Machine-learning estimates, not calculations

With ML-r2SCAN+rVV10, we obtain for Cu(111) [Fm-3m] on top of KInTe2(100) [I4/mcm] (remark: this method failed a lab check: work of separation) an ideal work of separation (W_sep) of 0.8 J m⁻².
With ML-r2SCAN+rVV10, we obtain for MoTe2(001) [P21/m] on top of Si(111) [Fd-3m] (remark: this method failed a lab check: work of separation) an ideal work of separation (W_sep) of 0.91 J m⁻².
With ML-r2SCAN+rVV10, we obtain for P-62m TaN(10-10) on Pm-3m BaNbO3(100) an ideal work of separation (W_sep) of 3.39 J m⁻².
With ML-r2SCAN+rVV10, we obtain for Ac2O3(01-11) [P-3m1] on top of AgYTe2(101) [P-421m] an ideal work of separation (W_sep) of 1.13 J m⁻².
With ML-r2SCAN+rVV10, we obtain for CeO2(111) [Fm-3m] on top of ZnFe2O4(111) [Fd-3m] an ideal work of separation (W_sep) of 1.1 J m⁻².
With ML-r2SCAN+rVV10, we obtain for HfC(100) [Fm-3m] on top of Ba2SnO4(001) [I4/mmm] (remark: this method failed a lab check: work of separation) an ideal work of separation (W_sep) of 0.64 J m⁻².
Calculations on P63/mcm Hf5Si3(10-10) on Fm-3m Pb(100) with ML-r2SCAN+rVV10 yield an ideal work of separation (W_sep) of 2.3 J m⁻².
Calculations on Cu2CdSiTe4(001) [I-42m] on top of Si(100) [Fd-3m] with ML-r2SCAN+rVV10 yield an ideal work of separation (W_sep) of 1.1 J m⁻².
Calculations on SmRh(100) [Pm-3m] on top of Ag2BaSnS4(001) [I222] with ML-r2SCAN+rVV10 (remark: this method failed a lab check: work of separation) yield an ideal work of separation (W_sep) of 2.48 J m⁻².
Calculations on Fm-3m MnSe(100) on R-3c LaAlO3(01-12) with ML-r2SCAN+rVV10 yield an ideal work of separation (W_sep) of 1.23 J m⁻².
Calculations on As(0001) [R-3m] on top of AlP(111)B [F-43m] with ML-r2SCAN+rVV10 (remark: this method failed a lab check: work of separation) yield an ideal work of separation (W_sep) of 0.36 J m⁻².
Calculations on Ti3B4(001) [Immm] on top of CoPt(101) [P4/mmm] with ML-r2SCAN+rVV10 yield an ideal work of separation (W_sep) of 4.15 J m⁻².
With ML-r2SCAN+rVV10, we obtain for RuSe2(100) [Pa-3] on top of BaZrN2(001) [P4/nmm] an ideal work of separation (W_sep) of 0.77 J m⁻².
Calculations on Nb3B4(001) [Immm] on top of BaAu2P4(001) [Fddd] with ML-r2SCAN+rVV10 (remark: this method failed a lab check: work of separation) yield an ideal work of separation (W_sep) of 3.25 J m⁻².
Calculations on Fe(110) [Im-3m] on top of La2O3(110) [Ia-3] with ML-r2SCAN+rVV10 (remark: this method failed a lab check: work of separation) yield an ideal work of separation (W_sep) of 0.83 J m⁻².
Calculations on Zn(0001) on NbN(001) (rock salt structure) with ML-r2SCAN+rVV10 (remark: this method has passed no lab check, and failed one on pairs that react) yield a separation work of 1.28 J m⁻².
Calculations on HgPo(100) [Fm-3m] on top of Mo2GaC(0001) [P63/mmc] with ML-r2SCAN+rVV10 yield an ideal work of separation (W_sep) of 3.13 J m⁻².
With ML-r2SCAN+rVV10, we obtain for NbAs(001) [I41md] on top of Rh(111) [Fm-3m] an ideal work of separation (W_sep) of 5.64 J m⁻².
Calculations on Ni(001) on Ti-ended Ti3SiC2(0001) (312 MAX structure) with ML-r2SCAN+rVV10 (remark: this method has passed no lab check, and failed one on pairs that react) yield a separation work of 5.32 J m⁻².
Calculations on CoAl(111) [Pm-3m] on top of Bi4O7(010) [P-1] with ML-r2SCAN+rVV10 (remark: this method failed a lab check: work of separation) yield an ideal work of separation (W_sep) of 2.45 J m⁻².
Calculations on P63/mmc Zr(10-10) on I4/mcm Ta2Si(211) with ML-r2SCAN+rVV10 yield an ideal work of separation (W_sep) of 3.92 J m⁻².
With ML-r2SCAN+rVV10, we obtain for PaIr3(111) [Pm-3m] on top of BaSnO3(100) [Pm-3m] (remark: this method failed a lab check: work of separation) an ideal work of separation (W_sep) of 2.63 J m⁻².
With ML-r2SCAN+rVV10, we obtain for YIr2(111) [Fd-3m] on top of InSbS3(001) [Pnma] (remark: this method failed a lab check: work of separation) an ideal work of separation (W_sep) of 2.46 J m⁻².
With ML-r2SCAN+rVV10, we obtain for GaP(110) [F-43m] on top of Ba2ZnN2(001) [I4/mmm] an ideal work of separation (W_sep) of 0.87 J m⁻².
Calculations on Fm-3m Al(110) on Pm-3n Nb3Te(100) with ML-r2SCAN+rVV10 yield an ideal work of separation (W_sep) of 3.21 J m⁻².
With ML-r2SCAN+rVV10, we obtain for Fm-3m Pd(100) on P63/mmc Hf(0001) an ideal work of separation (W_sep) of 5.88 J m⁻².
With ML-r2SCAN+rVV10, we obtain for TiSi(001) [Pnma] on top of HgCdTe2(100) [P-4m2] [zincblende (110)] (remark: this method failed a lab check: work of separation) an ideal work of separation (W_sep) of 1.26 J m⁻².
With ML-r2SCAN+rVV10, we obtain for TaO2(110) [P42/mnm] on top of Sn(110) [I41/amd] an ideal work of separation (W_sep) of 1.05 J m⁻².
With ML-r2SCAN+rVV10, we obtain for SrGa4(103) [I4/mmm] on top of TiGe2(010) [Fddd] an ideal work of separation (W_sep) of 1.58 J m⁻².
With ML-r2SCAN+rVV10, we obtain for Pnma MgB4(100) on R-3m Bi2Te3(0001) an ideal work of separation (W_sep) of 0.49 J m⁻².
With ML-r2SCAN+rVV10, we obtain for R-3c InF3(0001) on Cmc21 Al4CO4(110) an ideal work of separation (W_sep) of 1.64 J m⁻².
With ML-r2SCAN+rVV10, we obtain for K(110) [Im-3m] on top of Zr2Se(100) [Pnnm] an ideal work of separation (W_sep) of 0.7 J m⁻².